These calculated values have been blurred a little, so none is exact

approximate HSE06 predicts that Y in place of one Al atom beside substitutional Hf on the Al sublattice in α-Al2O3 has a transition level for +1/0 relative to the VBM of 6.33 eV. approximate HSE06 gives As on Si's site next to interstitial N in 4H-SiC (remark: N_i can rearrange into a lower defect) a binding energy in the neutral charge state of 1.68 eV.